Estimated by a model fitted to DFT

theta-Al2O3, O_Al-P_Al complex
functional: ML-HSE06
remark: shallow levels aren't counted
ε(0/-1) above the valence band maximum: 4.03 eV

monoclinic HfO2 in P21/c, complex of substitutional Sn on the Hf sublattice and a N_i interstitial
functional: estimated HSE06
remark: shallow levels aren't counted
+1/-1 thermodynamic level (from VBM): 2.56 eV

HfSiO4 in I41/amd, S_O substitutional defect and Hf at an interstitial site side by side
functional: estimated HSE06
remark: shallow levels aren't counted
transition level above valence band (-2/-3): 7 eV

wurtzite GaN, Sn on the Ga sublattice and an extra N atom between lattice sites on neighbouring sites
functional: ML-estimated HSE06
remark: shallow levels aren't counted
ε(+1/0) referenced to the valence band edge: 1.79 eV

SiGe, ordered as zinc blende (the real alloy is random), Sn_Ge-V_Ge pair
functional: ML-predicted HSE06
remark: shallow levels aren't counted
transition level above valence band (-1/-2): 0.72 eV

β-Si3N4, silver in place of one silicon atom next to an O_N substitution
functional: surrogate HSE06
remark: shallow levels aren't counted
transition level for 0/-1 relative to the VBM: 1.47 eV

BN in F-43m, Ga_B-V_N complex
functional: ML-estimated HSE06
remark: shallow levels aren't counted
transition level above valence band (+2/+1): 0.42 eV

beta-Ga2O3, S atom occupying an O site paired with a Co interstitial
functional: surrogate HSE06
remark: shallow levels aren't counted
transition level above valence band (+4/+2): 1.07 eV

cubic CaF2, Nb_Ca substitutional defect and interstitial N side by side
functional: surrogate HSE06
remark: shallow levels aren't counted
transition level for +2/+1 relative to the VBM: 4.19 eV

low quartz (SiO2), Li on Si's site next to interstitial Li
functional: ML-estimated HSE06
remark: shallow levels aren't counted
energy of the 0/-1 transition above the valence band top: 2.56 eV

zinc-blende ZnS in F-43m, complex of one Na atom in place of a host Zn atom and an extra Mn atom between lattice sites at nearest-neighbour separation
functional: estimated HSE06
remark: shallow levels aren't counted
ε(0/-1) − E_V: 3.11 eV

4H-SiC, complex of an Al_C substitution and Be substituting for Si
functional: ML-estimated HSE06
remark: shallow levels aren't counted
-1/-2 charge-state transition energy above the VBM: 2.19 eV

wurtzite BeO in P63mc, C on Be's site next to Se on O's site
functional: ML-predicted HSE06
remark: shallow levels aren't counted
thermodynamic 0/-2 level above the valence band: 7.13 eV

rhombohedral LaAlO3 in R-3c, Mn_i interstitial beside In at an Al site
functional: ML-estimated HSE06
remark: shallow levels aren't counted
ε(0/-1) referenced to the valence band edge: 4.88 eV

zinc-blende InP in F-43m, Al_In substitution paired with Re replacing an In atom
functional: ML-estimated HSE06
remark: shallow levels aren't counted
transition level for +2/+1 relative to the VBM: 0.59 eV

Si, vanadium on a lattice site next to interstitial Cl
functional: estimated DFT-HSE06
remark: shallow levels aren't counted
E(2+/+) - E_VBM: 0.11 eV

monoclinic ZrO2 in P21/c, nearest-neighbor pair of tantalum at a zirconium site and barium in place of one zirconium atom
functional: ML-HSE06
remark: shallow levels aren't counted
ε(+2/+1) referenced to the valence band edge: 0.54 eV

Hf0.5Zr0.5O2 in hafnia's polar orthorhombic form, with Hf and Zr in alternate (001) planes, complex of Ag occupying one Hf site and Na at a site normally held by Zr at nearest-neighbour separation
functional: ML-predicted HSE06
remark: shallow levels aren't counted
0/-1 ionization level above the VBM: 0.89 eV

fluorite CeO2, Se at an O site beside N at an O site
functional: surrogate HSE06
remark: shallow levels aren't counted
location of ε(+7/+5) above the valence band edge: 0.86 eV

crystalline InGaZnO4, with Ga and Zn ordered in rows, 1NN complex of O on the Zn sublattice with Sr occupying one Zn site
functional: surrogate HSE06
remark: shallow levels aren't counted
thermodynamic charge transition level (+1/0) from the valence band: 1.6 eV

wurtzite AlN, interstitial O with a single Fe atom replacing Al as its nearest neighbour
functional: surrogate HSE06
remark: shallow levels aren't counted
transition level for +1/0 relative to the VBM: 0.67 eV

bulk 2H-WSe2, extra, interstitial hydrogen atom beside gallium at a tungsten site
functional: surrogate HSE06
remark: shallow levels aren't counted
0/-1 thermodynamic level (from VBM): 0.21 eV

zinc-blende BAs, nearest-neighbour pair of the Mg-on-B substitution and W on the B sublattice
functional: surrogate HSE06
remark: shallow levels aren't counted
(+1/0) level measured from the valence band maximum: 1.08 eV